Estimates, from a fitted model

Columns: ML-estimated fundamental gap [eV]; ML-estimated Debye characteristic temperature [kelvins]; ML-estimated room-temperature thermal conductivity [W/(m K)]
RbFeW2O8, 2.52, 256, 2.39
NaInS0.19Se1.81, 2.54, 222, 0.95
MnHgGeSe4, 1.58, 184, 0.92
Ba2Ag2HfS5, 1.94, 237, 0.65
Ca2AlBa0.04Pb0.96F9, 6.77, 354, 1.24
Hg5AlIn0.95Ga0.05S8, 1.87, 172, 0.64
Cd0.01Ga0.99Sb0.96Te0.04, 0.72, 261, 13.3
Ge2IPr3S8, 2.51, 252, 0.86